Surrogate-model predictions

[ML-estimated r2SCAN+rVV10] R-3m Ti5Al2C3(0001) on P63/mcm Sc5Ge3(0001): work of separation (WoS) = 3.41 J m-2